Estimates, from a fitted model

ML-estimated band gap [electron volts]
Ta6VSb3O25 = 3.47
Ba2Li2GdAlSe6 = 2.82
Zn0.9Ga0.1Ta0.11S0.89 = 2.04
In0.07Fe0.93N = 0.40
TeN2 = 2.36
Rb0.6Cs1.4ZnGe3Se8 = 2.34
KMnI3 = 3.45
Li0.09K2.91AsO4 = 4.98
Zn0.9Cu0.1SO4 = 3.61
Cr2Te2O9 = 2.57
Tb0.9Sm0.1HSeO5 = 4.85
LiCdAgGeSe4 = 1.70
Nd4(SiS4)3 = 3.01
Ga1.88Cu0.12Se2.5 = 1.92
As0.7P0.3I3 = 2.12
LiAl(SnSe3)2 = 2.11